Estimates, from a fitted model

Columns: ML-estimated electrical resistivity [μΩ-cm]; ML-estimated polycrystalline bulk modulus [GPa]; ML-estimated formation energy [eV per atom]; ML-estimated θ_D [K]; ML-estimated Young's modulus [GPa]
cubic In2Cu (No. 225) = 6.1, 73, -0.07, 230, 76
SiV = 58, 180, -0.52, 650, 285
Yb11In9Se4 = 66, 53, -1.00, 200, 75
Ni3ClS3 = 110, 80, -0.57, 340, 98
hexagonal BaMn2Ga9 (No. 191) = 120, 67, -0.25, 290, 105
Mn5Si0.9Ge0.1B2 = 160, 170, -0.38, 590, 274
Mg0.05Re0.95B2 = 18, 350, -0.42, 720, 622
Al2CuS4 = 180, 90, -1.10, 370, 86
La0.3Tm0.7As = 110, 80, -1.60, 290, 123
Sm3Pd23Si11 = 67, 160, -0.80, 290, 147
CaPb2 = 34, 37, -0.45, 140, 37.3
CeFe4Bi12 = 220, 63, -0.04, 170, 70
Au2Pb0.6657Si0.2853 = 52, 100, -0.03, 130, 59
YInAs (Pnma) = 80, 63, -0.98, 240, 83
Co2.59Sb1.41 = 77, 140, -0.08, 330, 161
GdAl3Pt = 47, 110, -0.88, 330, 145
YbP2Rh4 = 110, 200, -0.99, 300, 182
Mg5Cu6 = 6.7, 75, -0.10, 360, 90
Dy0.384Tm0.576Te = 90, 59, -1.60, 180, 66
FeS2Sc6 = 140, 80, -1.02, 360, 118
tetragonal SiRh5C2 (No. 140) = 80, 240, -0.27, 340, 203
Y(FeGa3)2 = 63, 100, -0.35, 350, 144
CaRu4P12 = 724, 170, -0.63, 580, 236
LaCrSn3 = 140, 64, -0.46, 190, 84